Surrogate-model predictions

{"formula": "diplatinum silicide (101) [I4/mmm] on ThCu2P2(10-11) [P-3m1]", "xc": "ML-predicted r2SCAN+rVV10", "remark": "this method failed a lab check: work of separation", "ideal work of separation (W_sep) [J m-2]": 2.05}